| formula | theory | remark | dens. [g/cc] |
|---|---|---|---|
| Ge$_{15}$Si$_{32}$Te$_{53}$ glass (at.%) | ML-r2SCAN meta-GGA | a learned potential made the glass | 4.50 |
| amorphous Mg41La32Zr27 oxide | ML-r2SCAN+rVV10 | a learned potential made the glass | 5.08 |
| Ge$_{23}$Si$_{13}$Se$_{64}$ glass (at.%) | ML-r2SCAN+rVV10 | a learned potential made the glass | 3.89 |
| ZnO-In$_2$O$_3$-SnO$_2$ glass (molar ratio 90.1:4.7:5.2) | ML-r2SCAN+rVV10 | a learned potential made the glass | 5.80 |